According to ML-r²SCAN+rVV10, triclinic AsAuO3(001) (P-1) (from the bulk band edges) has an IP of 6.14 eV.
According to ML-hybrid DFT (HSE06), triclinic BaGeO2 (P-1) has an electronic part of the relative permittivity (εel) of 4.34.
At the ML-r²SCAN and r²SCAN+rVV10 level, orthorhombic AgF3Mg (Pnma) shows a total (electronic + ionic) dielectric constant of 9.2.
At the ML-DFT (PBEsol) level, the (100) surface of Bi3Ge (Pmmn) shows an E_vac − EF of 4.14 eV.
According to ML-DFT (r2SCAN), the (001) surface of Zr2TaPd (P4/mmm) has an E_vac − EF of 4.03 eV.
At the ML-DFT (r2SCAN) level, a dilute Co impurity in hexagonal Ru (P6_3/mmc) shows a ΔH_sol (elemental solute reference) of 0.57 eV.
At the ML-hybrid DFT (HSE06) level, CaLu4Zn6O13 (Cc) shows an estimated electronic band gap of 3.73 eV.
According to ML-r²SCAN+U, tetragonal CaNiO2 (I4_1/amd) has an electron effective mass of 2.60 m_0.
At the ML-r²SCAN with HSE06 band edges level, aluminum on the barium site (Al_Ba) in orthorhombic Al4BaSe7 (Pmn2_1) (in the growth that favours it most) (remark: further charges may be stable) shows a midgap formation energy of 1.52 eV.
At the ML-DFT (r2SCAN) level, Sr4Ca3CuRu7 (P31m) shows an estimated electronic band gap of 0.00 eV.
According to ML-DFT (r2SCAN), triclinic Cu2Ni3S4 (P-1) has a B0 of 92 GPa.
At the ML-DFT (r2SCAN) level, cubic BaCFe3 (Pm-3m) shows a ΔHf of 0.26 eV atom⁻¹.